ML-r2SCAN predicts that Hf₅MnP₃ [P6₃/mcm, #193] has an imaginary dielectric function ε_2 (interband only) at 1.5 eV of 28.